Predictions of a model fitted to DFT for possibly hypothetical materials (not first-principles results)

When the crystalline MoWC2/amorphous HfSiO4 interface is calculated with ML-DFT (r2SCAN) (remark: a learned potential made the glass), the unrelaxed work of separation is 0.80 J/m².
We ran ML-DFT (r2SCAN) on crystalline TiW on amorphous ZrO2 (remark: a learned potential made the glass) and found that its unrelaxed work of separation is 4.10 J/m².
When the RhTi/amorphous HfSiO4 interface is calculated with ML-DFT (r2SCAN) (remark: a learned potential made the glass), the unrelaxed work of separation is 2.07 J/m².
We ran ML-DFT (r2SCAN) on the Mo3Ti/amorphous HfO2 interface, with 7 interfacial O atoms per nm² (remark: a learned potential made the glass) and found that its unrelaxed work of separation is 3.22 J/m².
When crystalline Ti3Mg on amorphous HfO2 with 4.5 O/nm² between them is calculated with ML-DFT (r2SCAN) (remark: a learned potential made the glass), the unrelaxed work of separation is 3.73 J/m².
When largely disordered AuHf on amorphous ZrO2 is calculated with ML-DFT (r2SCAN) (remark: a learned potential made the glass), the unrelaxed work of separation is 4.09 J/m².
We ran ML-DFT (r2SCAN) on the crystalline Mo3TiC4/amorphous ZrO2 interface (remark: a learned potential made the glass) and found that its unrelaxed work of separation is 1.43 J/m².
When the PdZr/amorphous HfSiO4 interface is calculated with ML-DFT (r2SCAN) (remark: a learned potential made the glass), the unrelaxed work of separation is 2.13 J/m².
When the Au3Ca/amorphous ZrO2 interface, with 2 interfacial O atoms per nm² is calculated with ML-DFT (r2SCAN) (remark: a learned potential made the glass), the unrelaxed work of separation is 2.51 J/m².
We ran ML-DFT (r2SCAN) on HfV on amorphous Al2O3 (remark: a learned potential made the glass) and found that its unrelaxed work of separation is 3.77 J/m².
When Tc3Ca on amorphous HfO2 with 2 O/nm² between them is calculated with ML-DFT (r2SCAN) (remark: a learned potential made the glass), the unrelaxed work of separation is 3.05 J/m².
We ran ML-DFT (r2SCAN) on Nb3Mg on amorphous ZrO2 (remark: a learned potential made the glass) and found that its unrelaxed work of separation is 2.43 J/m².
We ran ML-DFT (r2SCAN) on the CuTc/amorphous ZrO2 interface, with 4.5 interfacial O atoms per nm² (remark: a learned potential made the glass) and found that its unrelaxed work of separation is 2.75 J/m².
We ran ML-DFT (r2SCAN) on the crystalline W3ZrC4/amorphous ZrO2 interface (remark: a learned potential made the glass) and found that its unrelaxed work of separation is 1.95 J/m².
We ran ML-DFT (r2SCAN) on the crystalline RuTa/amorphous HfSiO4 interface (remark: a learned potential made the glass) and found that its unrelaxed work of separation is 2.36 J/m².
When Al3Be on amorphous ZrO2 is calculated with ML-DFT (r2SCAN) (remark: a learned potential made the glass), the unrelaxed work of separation is 2.31 J/m².
We ran ML-DFT (r2SCAN) on the crystalline W3AlN4/amorphous HfO2 interface, with 4.5 interfacial O atoms per nm² (remark: a learned potential made the glass) and found that its unrelaxed work of separation is 4.77 J/m².
We ran ML-DFT (r2SCAN) on the Pb3Tc/amorphous SiO2 interface (remark: a learned potential made the glass) and found that its unrelaxed work of separation is 0.05 J/m².
When the crystalline MoTaCd2/amorphous Al2O3 interface, with 7 interfacial O atoms per nm² is calculated with ML-DFT (r2SCAN) (remark: a learned potential made the glass), the unrelaxed work of separation is 2.22 J/m².
We ran ML-DFT (r2SCAN) on the Pt3Mo/amorphous SiO2 interface (remark: a learned potential made the glass) and found that its unrelaxed work of separation is 0.62 J/m².
We ran ML-DFT (r2SCAN) on the AuPt/amorphous HfSiO4 interface, with 4.5 interfacial O atoms per nm² (remark: a learned potential made the glass) and found that its unrelaxed work of separation is 1.38 J/m².
When the VNb/amorphous SiO2 interface is calculated with ML-DFT (r2SCAN) (remark: a learned potential made the glass), the unrelaxed work of separation is 2.43 J/m².
When the PdSb/amorphous SiO2 interface is calculated with ML-DFT (r2SCAN) (remark: a learned potential made the glass), the unrelaxed work of separation is 0.04 J/m².
When crystalline Mo3TaN4 on amorphous Al2O3 with 2 O/nm² between them is calculated with ML-DFT (r2SCAN) (remark: a learned potential made the glass), the unrelaxed work of separation is 2.77 J/m².